RbBS₃ in #14, at 300 K; ML-DFT (r2SCAN); v_median of heat-carrying phonons 1.83 km s⁻¹
Mg₃Mn₄In₂Ga₄O₁₆ in #165, at 300 K; ML-r2SCAN+U; v_median of heat-carrying phonons 3.34 km s⁻¹